Read every value below as a machine-learned estimate of what the stated method would give, not as a calculation or measurement. Some random noise has been added.

Question: For the complex formed by Co on a lattice site and Co on a lattice site in elemental silicon, what is the E_bind (energy released on pairing) for neutral defects in ML-estimated HSE06? Answer: about 0.57 eV.
The binding energy (positive if they attract) (between neutral defects) that ML-estimated HSE06 assigns to the Ba-Ag pair (Ba_Si–Ag_Si) in diamond cubic Si (Fd-3m, #227) is 1.7 eV.
Here the binding energy (positive if they attract) (between neutral defects) for Ga on Si's site next to Pt on Ge's site in zinc-blende SiGe (F-43m, an ordered alloy) is given by ML-estimated HSE06 as -0.1 eV.
The ML-estimated HSE06 result for the E<sub>bind</sub> (neutral pair from neutral constituents, positive means attraction) of F<sub>Si</sub>–Sr<sub>Ge</sub> in zinc-blende Si<sub>0.5</sub>Ge<sub>0.5</sub> (F-43m, an ordered alloy) is about 3.8 eV.
ML-estimated HSE06 | the vacancy-centred ZnIn2V cluster in diamond-cubic Ge | total binding energy (fully separated minus clustered, neutral charge states throughout) | about 3.2 eV
In ML-estimated HSE06, the interstitial trapping energy (energy before capture minus energy after, neutral charge states throughout) associated with an interstitial silver atom attached to the N2V cluster in diamond-cubic Ge (Fd-3m) is 3.2 eV.
Estimated overall binding energy for a single BiCV defect in diamond-cubic Ge (Fd-3m) (remark: all defects neutral) (ML-estimated HSE06): 1.9 eV.
ML-estimated HSE06 binding energy for neutral pair from neutral constituents (positive = bound) for Mn on Si's site next to interstitial Ru in diamond cubic Si (Fd-3m): 2.3 eV.
[ML-estimated HSE06] The binding energy for neutral defects (> 0 is attractive) for the palladium–indium complex (Pd(i)–In(Si)) in Si is 1.0 eV.
The E_bind (neutral defects, > 0 is attractive) for the F-Sn pair (F_i–Sn_Ge) in germanium, according to ML-estimated HSE06, is about 0.8 eV.
Note that the ML-estimated HSE06 E$_{bind}$ (neutral pair from neutral constituents, isolated defects minus complex) for B on Si's site next to Se on Ge's site in zinc-blende SiGe (F-43m, an ordered alloy) is 1.35 eV.
Method: ML-estimated HSE06; property: pairing energy (positive if bound) for neutral pair from neutral constituents; structure: a beryllium dopant on a silicon site paired with a ruthenium dopant on a germanium site in zinc-blende Si$_{0.5}$Ge$_{0.5}$ (F$\bar{4}$3m, an ordered alloy); value: about -0.1 eV.
For a hydrogen interstitial defect paired with a copper interstitial defect in diamond cubic silicon (No. 227), we find the ML-estimated HSE06 association energy (> 0 is attractive) for neutral defects to be 0.8 eV.
This section concerns a complex of a Sr substitutional and a Ru interstitial in germanium, whose binding energy (positive if they attract) (between neutral defects) in ML-estimated HSE06 is 2.33 eV.
Property: incremental interstitial binding energy; system: a dopant-vacancy complex of composition Se2V in elemental silicon (Si) after capturing the Cr_i defect (remark: all defects neutral); ML-estimated HSE06 value: 1.7 eV.
